# Surrogate-model predictions for possibly hypothetical materials (not simulated directly)

formula & symmetry & case & theory & vacancy-induced change in total magnetic moment [μB] \\
\hline
TaNiMo3Pt3Rh8 & P4/mmm & neutral Rh vacancy & ML-r2SCAN & 0.01 \\
NaSc3N4 & Pm-3m & neutral N vacancy & ML-r2SCAN & -0.03 \\
NbVSb$_{16}$O$_{14}$ & P1, No. 1 & neutral missing antimony atom (Va$_{\mathrm{Sb}}$) & ML-r2SCAN & 0.76 \\
InTa$_2$O$_6$ & R32, No. 155 & neutral missing oxygen atom (v$_{\mathrm{O}}$) & ML-r2SCAN & 0.00 \\
Sc$_3$CrO$_6$ & R$\bar{3}$, No. 148 & neutral missing oxygen atom (v$_{\mathrm{O}}$) & ML-HSE06 & 0.00 \\
ScHfN$_2$ & R$\bar{3}$m, No. 166 & neutral missing nitrogen atom (v$_{\mathrm{N}}$) & ML-PBEsol & 0.00 \\
Hf$_4$TiC$_5$ & I4/m, No. 87 & neutral missing carbon atom (v$_{\mathrm{C}}$) & ML-r2SCAN & 0.00 \\
Ge$_2$Pt$_4$S$_9$O$_3$ & P4$_2$/mnm, No. 136 & neutral missing oxygen atom (v$_{\mathrm{O}}$) & ML-r2SCAN & 0.00 \\
TlRbCd$_2$Se$_4$ & Cm, No. 8 & neutral missing selenium atom (v$_{\mathrm{Se}}$) & ML-r2SCAN & 0.00 \\
TiP$_2$TeSe$_5$ & Cc, No. 9 & neutral missing selenium atom (v$_{\mathrm{Se}}$) & ML-r2SCAN & 0.00 \\
Ba$_3$La$_3$Y$_2$N$_7$ & Pm, No. 6 & neutral missing nitrogen atom (v$_{\mathrm{N}}$) & ML-r2SCAN & 0.02 \\
KNa$_2$Cu$_2$LaAs$_2$ & C2/m, No. 12 & neutral missing lanthanum atom (v$_{\mathrm{La}}$) & ML-r2SCAN & 0.01 \\
La$_2$Ag & P6$_3$/mmc, No. 194 & neutral missing silver atom (v$_{\mathrm{Ag}}$) & ML-r2SCAN & 0.01 \\
V$_5$Ga$_2$C$_3$ & R$\bar{3}$m, No. 166 & neutral missing carbon atom (Va$_{\mathrm{C}}$) & ML-r2SCAN & 0.00 \\
Sr$_2$ScSbO$_6$ & Fm$\bar{3}$m, No. 225 & neutral missing oxygen atom (v$_{\mathrm{O}}$) & ML-r2SCAN & 0.00 \\
NiSn(BO3)2 & R-3 & neutral O vacancy & ML-r²SCAN+U & 0.00 \\
Zn$_4$NiCo & F$\bar{4}$3m, No. 216 & neutral missing zinc atom (v$_{\mathrm{Zn}}$) & ML-r2SCAN & 0.03 \\
Ba4Ir3O10 & I4/mmm & neutral O vacancy & ML-r2SCAN & 0.03 \\
PtGeS$_4$ & P2/m, No. 10 & neutral missing sulfur atom (v$_{\mathrm{S}}$) & ML-r²SCAN+D4 & 0.00 \\
U$_6$Ni$_{17}$Ga$_4$Si$_3$ & I4mm, No. 107 & neutral missing nickel atom (v$_{\mathrm{Ni}}$) & ML-PBEsol & 0.05 \\
BiAlSe$_3$ & Ama2, No. 40 & neutral missing selenium atom (v$_{\mathrm{Se}}$) & ML-HSE06+D3 & 0.00 \\
Na$_3$Mg$_9$W$_2$N$_{11}$ & F$\bar{4}$3m, No. 216 & neutral missing nitrogen atom (v$_{\mathrm{N}}$) & ML-r2SCAN & 1.01 \\
ScPdAl$_2$Si$_2$ & P$\bar{4}$m2, No. 115 & neutral missing scandium atom (v$_{\mathrm{Sc}}$) & ML-r2SCAN & 0.00 \\
Ag$_2$MgSiS$_4$ & I$\bar{4}$2m, No. 121 & neutral missing sulfur atom (v$_{\mathrm{S}}$) & ML-r2SCAN & 0.00 \\